Predictions of a model fitted to DFT for known or invented materials:

Ce3MgIr8 [R3m], (11-26) surface | ML-RPBE | ΔE_H (RPBE): -0.7 eV
(100)-oriented cubic GaZnAu surface [F-43m] | an ML model of the study of adsorption in HSE06+D4 (starting from r²SCAN's structures) | HSE06-D4 adsorption energy of OH: -0.6 eV